ML estimates for materials that may not exist (not calculations)

1. Mg8Cr7InCu8Te24 in P4mm: ML-r²SCAN+rVV10 shear modulus 18.9 GPa
2. orthorhombic RhSiTa in #62: ML-r2SCAN shear modulus 132 GPa
3. hexagonal P<sub>2</sub>SbTi<sub>6</sub> in #189: ML-r2SCAN shear modulus 69 GPa
4. tetragonal Au<sub>2</sub>NbPd<sub>6</sub> in #136: ML-r2SCAN shear modulus 61 GPa
5. Ni2Te3 in R-3c: ML-r2SCAN shear modulus 31.9 GPa
6. hexagonal LaNb<sub>3</sub>O<sub>6</sub> in #189: ML-r2SCAN shear modulus 87 GPa
7. trigonal I<sub>2</sub>SZn<sub>2</sub> in #164: ML-r²SCAN+rVV10 shear modulus 13.9 GPa
8. tetragonal In<sub>5</sub>Mg<sub>5</sub>Sc<sub>18</sub>Sn<sub>12</sub> in #131: ML-r2SCAN shear modulus 43.8 GPa
9. Cs2SrMnBr6 in P-3m1: ML-r²SCAN+U+rVV10 shear modulus 8.4 GPa
10. cubic Hf<sub>3</sub>NNb in #221: ML-r2SCAN shear modulus 96 GPa
11. orthorhombic Cd<sub>3</sub>Ga<sub>8</sub>HgSe<sub>8</sub> in #17: ML-r²SCAN+rVV10 shear modulus 21.6 GPa
12. monoclinic BaCaCrF<sub>7</sub> in #14: ML-r²SCAN+U shear modulus 26.0 GPa
13. cubic CoHfRhSc in #216: ML-r2SCAN shear modulus 71 GPa
14. monoclinic C<sub>8</sub>Cl<sub>2</sub>Cu<sub>2</sub>I<sub>6</sub>N<sub>4</sub> in #14: ML-r²SCAN+rVV10 shear modulus 6.0 GPa
15. tetragonal MnNiPd<sub>2</sub> in #123: ML-r2SCAN shear modulus 69 GPa
16. monoclinic Ba<sub>3</sub>Co<sub>2</sub>Ir<sub>4</sub> in #12: ML-r2SCAN shear modulus 26.4 GPa